Surrogate-model predictions (not simulated directly)

Crystal  Method  Remark  Density [g/cc]
melt-quenched amorphous 77Y2O3·23HfO2  ML-r2SCAN+rVV10  a learned potential made the glass  5.71
amorphous Si43K33Al24 oxide  ML-r2SCAN+rVV10  a learned potential made the glass  2.31
melt-quenched amorphous 40CaO-33SiO2-27WO3 (mol%)  ML-r2SCAN+rVV10  a learned potential made the glass  4.07
melt-quenched amorphous Si0.61B0.39O1.647N0.105  ML-r2SCAN+rVV10  a learned potential made the glass  2.09
melt-quenched amorphous Nb20Ge29Se51  ML-r2SCAN+rVV10  a learned potential made the glass  4.91
a-Ni73W16Zr11  ML-r2SCAN meta-GGA  a learned potential made the glass  10.94
melt-quenched amorphous 57.9Ta2O5-29La2O3-13.1HfO2 (mol%)  ML-r2SCAN+rVV10  a learned potential made the glass  7.52
amorphous Si63B21Mg16 oxynitride with 32% N  ML-r2SCAN+rVV10  a learned potential made the glass  2.53